Output of a DFT surrogate for materials that may not exist (not simulated directly)

When Tl2WO6 (No. 13) is calculated with ML-r²SCAN, the orientation-averaged linear expansion coefficient α(300 K) is 7 ×10⁻⁶ K⁻¹.

We ran ML-r²SCAN, quasi-harmonic to first order on barium gallate (No. 148) and found that its r²SCAN orientation-averaged coefficient of linear thermal expansion at 300 K is 4 ×10⁻⁶ K⁻¹.

When Zr3Bi2Sb (Cmcm) is calculated with ML-r²SCAN, the orientation-averaged linear expansion coefficient α(300 K) is 10 ×10⁻⁶ K⁻¹.

We ran ML-r²SCAN on Hf3GeC2 (P63/mmc) and found that its orientation-averaged linear expansion coefficient α(300 K) is 7 ×10⁻⁶ K⁻¹.

We ran ML-r²SCAN on Ba4ZrO6 (No. 139) and found that its orientation-averaged linear expansion coefficient α(300 K) is 12 ×10⁻⁶ K⁻¹.

When Ti7TeO16 (No. 1) is calculated with ML-r²SCAN, quasi-harmonic to first order, the r²SCAN orientation-averaged coefficient of linear thermal expansion at 300 K is 7 ×10⁻⁶ K⁻¹.

We ran ML-r²SCAN, quasi-harmonic to first order on SrScGa2Cu3 (No. 164) and found that its r²SCAN orientation-averaged coefficient of linear thermal expansion at 300 K is 16 ×10⁻⁶ K⁻¹.

When CuPdO2 (No. 1) is calculated with ML-r²SCAN+U, the orientation-averaged linear expansion coefficient α(300 K) is 6 ×10⁻⁶ K⁻¹.

We ran ML-r²SCAN on Li5Hf2SbN (Pnnm) and found that its orientation-averaged linear expansion coefficient α(300 K) is 20 ×10⁻⁶ K⁻¹.

When Sr2TiGeO6 (I4/m) is calculated with ML-r²SCAN, the orientation-averaged linear expansion coefficient α(300 K) is 9 ×10⁻⁶ K⁻¹.

We ran ML-r²SCAN on silver(II) oxide (No. 189) and found that its orientation-averaged linear expansion coefficient α(300 K) is 11 ×10⁻⁶ K⁻¹.

When La7Y2Si3Ni2Ir8 (C2/m) is calculated with ML-r²SCAN, quasi-harmonic to first order, the r²SCAN orientation-averaged coefficient of linear thermal expansion at 300 K is 9 ×10⁻⁶ K⁻¹.

We ran ML-r²SCAN, quasi-harmonic to first order on ThGaC2 (R-3m) and found that its r²SCAN orientation-averaged coefficient of linear thermal expansion at 300 K is 8 ×10⁻⁶ K⁻¹.

When La3Gd3Al6Cd4S2O20 (No. 4) is calculated with ML-r²SCAN, quasi-harmonic to first order, the r²SCAN orientation-averaged coefficient of linear thermal expansion at 300 K is 7 ×10⁻⁶ K⁻¹.

When TiRuB (No. 63) is calculated with ML-r²SCAN, quasi-harmonic to first order, the r²SCAN orientation-averaged coefficient of linear thermal expansion at 300 K is 6 ×10⁻⁶ K⁻¹.

We ran ML-r²SCAN, quasi-harmonic to first order on Sm3InN (Fm-3m) and found that its r²SCAN orientation-averaged coefficient of linear thermal expansion at 300 K is 9 ×10⁻⁶ K⁻¹.

When Na3Ta2ZnGaFe4Si3 (No. 2) is calculated with ML-r²SCAN+rVV10, quasi-harmonic to first order, the r²SCAN orientation-averaged coefficient of linear thermal expansion at 300 K is 15 ×10⁻⁶ K⁻¹.

We ran ML-r²SCAN+rVV10, quasi-harmonic to first order on Al2TeSe2 (No. 36) and found that its r²SCAN orientation-averaged coefficient of linear thermal expansion at 300 K is 9 ×10⁻⁶ K⁻¹.

We ran ML-r²SCAN, quasi-harmonic to first order on YZrAs2 (R-3m) and found that its r²SCAN orientation-averaged coefficient of linear thermal expansion at 300 K is 10 ×10⁻⁶ K⁻¹.

We ran ML-r²SCAN, quasi-harmonic to first order on Be2SiON2 (No. 1) and found that its r²SCAN orientation-averaged coefficient of linear thermal expansion at 300 K is 4 ×10⁻⁶ K⁻¹.

We ran ML-r²SCAN, quasi-harmonic to first order on Ca8Rh2Ge (No. 8) and found that its r²SCAN orientation-averaged coefficient of linear thermal expansion at 300 K is 16 ×10⁻⁶ K⁻¹.

We ran ML-r²SCAN on YHf3N3 (No. 160) and found that its orientation-averaged linear expansion coefficient α(300 K) is 6 ×10⁻⁶ K⁻¹.

When Sc3Al3GaNi10 (No. 107) is calculated with ML-r²SCAN, quasi-harmonic to first order, the r²SCAN orientation-averaged coefficient of linear thermal expansion at 300 K is 12 ×10⁻⁶ K⁻¹.

When calcium ferrite (No. 36) is calculated with ML-r²SCAN+U, the orientation-averaged linear expansion coefficient α(300 K) is 9 ×10⁻⁶ K⁻¹.